compound	theory	predicted first layer's gap [eV]
CdTe/CdSe interface grown on CdTe(110)	ML-HSE06+SOC	1.26
In0.125Ga0.875Sb/InAs interface grown on In0.8125Ga0.1875As(001)	ML-HSE06+SOC	0.505
Al0.6875Ga0.3125As/In0.375Al0.625P interface grown on InP(001)	ML-HSE06+SOC	1.56
In0.6875Ga0.3125As/InAs interface grown on AlP0.1875Sb0.8125(110)	ML-HSE06+SOC	0.287
Hg0.1875Mg0.8125Se0.5625Te0.4375/Cd0.625Mg0.375Se0.5S0.5 interface grown on Zn0.75Mg0.25Te(110)	ML-HSE06+SOC	2.02
Zn0.0625Cd0.9375Se/Cd0.5625Mg0.4375Se on Zn0.25Cd0.75Se(001)	ML-HSE06+SOC	1.40
InP/Ge interface grown on Si0.5Ge0.5(001)	ML-HSE06+SOC	1.33
Si0.0625Ge0.9375/Si0.75Ge0.125Sn0.125 interface grown on Si0.75Ge0.25(001)	ML-HSE06+SOC	0.61
In0.1875Al0.125Ga0.6875As/Al0.4375Ga0.5625As on GaAs(001)	ML-HSE06+SOC	1.23
GaSb/GaAs0.125Sb0.875 interface grown on In0.375Al0.625Sb(001)	ML-HSE06+SOC	0.274
In0.1875Al0.125Ga0.6875As0.125P0.875/GaAs0.8125P0.1875 on InP(001)	ML-HSE06+SOC	1.23
In0.5625Al0.0625Ga0.375As/CdS0.1875Se0.8125 interface grown on GaAs0.125Sb0.875(001)	ML-HSE06+SOC	0.430
CdS0.375Se0.625/Al0.5625Ga0.4375Sb interface grown on GaSb(001)	ML-HSE06+SOC	1.49
In0.875Ga0.125P/In0.5625Al0.4375P interface grown on GaAs(110)	ML-HSE06+SOC	1.48
Zn0.625Cd0.375Te/InAs interface grown on Zn0.75Cd0.25Te(001)	ML-HSE06+SOC	1.61
InAs0.375P0.625/Al0.9375Ga0.0625As0.4375Sb0.5625 on GaSb(001)	ML-HSE06+SOC	0.65
InSb/In0.9375Ga0.0625As0.875P0.125 interface grown on InP(001)	ML-HSE06+SOC	0.108
Al0.0625Ga0.9375As/In0.125Al0.125Ga0.75As0.8125Sb0.1875 on GaAs(110)	ML-HSE06+SOC	1.37
In0.625Al0.375As0.375P0.625/Al0.0625Ga0.9375As interface grown on GaAs0.9375P0.0625(001)	ML-HSE06+SOC	1.84
Si0.09375Ge0.90625/Al0.375Ga0.625As0.75Sb0.25 interface grown on GaAs(110)	ML-HSE06+SOC	0.75
In0.5625Al0.4375As/In0.3125Al0.6875As interface grown on In0.375Ga0.625As(110)	ML-HSE06+SOC	1.33
In0.75Ga0.25As/Cd0.375Mg0.625S0.875Te0.125 interface grown on GaSb(001)	ML-HSE06+SOC	0.265
Al0.0625Ga0.9375As0.9375Sb0.0625/In0.875Ga0.125P interface grown on In0.5Al0.5As(001)	ML-HSE06+SOC	0.67
Al0.875Ga0.125As/AlP0.8125Sb0.1875 on GaAs(001)	ML-HSE06+SOC	1.98
In0.0625Al0.9375As0.4375P0.5625/InP on GaAs(110)	ML-HSE06+SOC	2.02
Al0.8125Ga0.1875P/GaP interface grown on GaAs0.5P0.5(001)	ML-HSE06+SOC	2.05
GaAs0.5Sb0.5/In0.375Al0.625As0.75P0.25 on In0.125Al0.875As(001)	ML-HSE06+SOC	0.85
In0.375Ga0.625As/In0.8125Ga0.1875As0.1875P0.8125 on InP(110)	ML-HSE06+SOC	0.57
InAs/In0.5Al0.5As on In0.125Ga0.875As(001)	ML-HSE06+SOC	0.339
In0.3125Ga0.6875As0.5P0.5/Si0.09375Ge0.90625 on GaAs0.5P0.5(001)	ML-HSE06+SOC	1.49
In0.8125Ga0.1875As/In0.25Ga0.75As0.5P0.5 interface grown on InP(001)	ML-HSE06+SOC	0.420
ZnSe0.3125Te0.6875/In0.375Al0.625As0.375Sb0.625 interface grown on In0.25Al0.75Sb(001)	ML-HSE06+SOC	1.13